Properties predicted by machine learning for materials that may not exist

When trigonal Cs3LaSb2O6 (P-3m1) is calculated with ML-r2SCAN, the electron effective mass in the ab plane is 1.2 m0.